# Learned estimates of DFT results for real and hypothetical materials (not first-principles results)

At the ML-r²SCAN+rVV10 level, Si–Sr–O–N glass (28.5 at.% Si, 13.4 at.% Sr, 33.1 at.% O and 25 at.% N) (remark: a learned potential made the glass) shows a mean number of nearest neighbours around a cation of 4.9.

According to ML-r²SCAN+rVV10, Si–Al–O glass (24.9 at.% Si, 10.2 at.% Al and 65 at.% O) (remark: a learned potential made the glass) has a mean number of nearest neighbours around a cation of 4.0.